A S_P center in Be2Si2As3P (C2, no. 5) was studied in ML-HSE (remark: further charges may be stable), where its (+1/0) CTL below the CBM equals 0.05 eV.
A Ba_Li center in lithium barium phosphide (Li4BaP2) (R-3m, no. 166) was studied in ML-r2SCAN with HSE06 band edges (remark: further charges may be stable), where its (+1/0) CTL below the CBM equals 0.03 eV.